# Predictions of a model fitted to DFT for real and hypothetical materials

[ML-r2SCAN with HSE06 band edges] ScPd₂Ga deposited on GaN(10-10) (remark: this method failed a lab check): electron barrier height = 0.78 eV
[ML-r2SCAN with HSE06 band edges] Ca₅Sb₃ deposited on AlGaSb₂(001) (remark: this method failed a lab check): electron barrier height = 0.30 eV
[ML-r2SCAN with HSE06 band edges] FeCo₂Ga deposited on AlN(0001) (remark: this method failed a lab check): electron barrier height = 2.55 eV
[ML-r2SCAN with HSE06 band edges] YTe deposited on AlGaN₂(10-10) (remark: this method failed a lab check): electron barrier height = 1.47 eV
[ML-r2SCAN with HSE06 band edges] PdSb deposited on Si(111) (remark: this method failed a lab check): electron barrier height = 0.62 eV
[ML-r2SCAN with HSE06 band edges] Ta₃B₄ deposited on 4H-SiC(000-1) (remark: this method failed a lab check): electron barrier height = 0.88 eV
[ML-r2SCAN with HSE06 band edges] NbCo₂Ga deposited on InAs(001) (remark: this method failed a lab check): electron barrier height = -0.45 eV
[ML-r2SCAN with HSE06 band edges] La₃In deposited on AlGaAs₂(110) (remark: this method failed a lab check): electron barrier height = 0.73 eV
[ML-r2SCAN with HSE06 band edges] TiAl₃ deposited on Si(110), with Al segregation (remark: this method failed a lab check): electron barrier height = 0.45 eV
[ML-r2SCAN with HSE06 band edges] AuGa₂ deposited on Si(111) (remark: this method failed a lab check): electron barrier height = 0.74 eV
[ML-r2SCAN with HSE06 band edges] TiPt₃ deposited on BP(110) (remark: this method failed a lab check): electron barrier height = 1.30 eV
[ML-r2SCAN with HSE06 band edges] TaB₂ deposited on Ge(111) (remark: this method failed a lab check): electron barrier height = 0.65 eV
[ML-r2SCAN with HSE06 band edges] FePt deposited on Si(110), with Ca segregation (remark: this method failed a lab check): electron barrier height = 0.55 eV
[ML-r2SCAN with HSE06 band edges] VPt deposited on InAlAs₂(001) (remark: this method failed a lab check): electron barrier height = 0.65 eV
[ML-r2SCAN with HSE06 band edges] Pd2Ge on AlGaN2(0001) (remark: this method failed a lab check): electron barrier height = 1.92 eV
[ML-r2SCAN with HSE06 band edges] VB₂ deposited on AlP(001) (remark: this method failed a lab check): electron barrier height = 0.63 eV
[ML-r2SCAN with HSE06 band edges] Zr₂Cu deposited on α-Ga₂O₃(0001) (remark: this method failed a lab check): electron barrier height = -0.02 eV
[ML-r2SCAN with HSE06 band edges] PdZn deposited on BeTe(110) (remark: this method failed a lab check): electron barrier height = 1.76 eV
[ML-r2SCAN with HSE06 band edges] ScGa deposited on AlN(000-1) (remark: this method failed a lab check): electron barrier height = 2.05 eV
[ML-r2SCAN with HSE06 band edges] MgAu deposited on H-terminated diamond(111) (remark: this method failed a lab check): electron barrier height = 4.60 eV
[ML-r2SCAN with HSE06 band edges] VRh₃ deposited on Ga₂AsP(110) (remark: this method failed a lab check): electron barrier height = 1.05 eV
[ML-r2SCAN with HSE06 band edges] ZrCr₂ deposited on c-BN(001) (remark: this method failed a lab check): electron barrier height = 3.37 eV
[ML-r2SCAN with HSE06 band edges] Pd₂As deposited on Si(001), with As segregation (remark: this method failed a lab check): electron barrier height = 0.46 eV
[ML-r2SCAN with HSE06 band edges] WIr₃ deposited on InGaP₂(001) (remark: this method failed a lab check): electron barrier height = 0.77 eV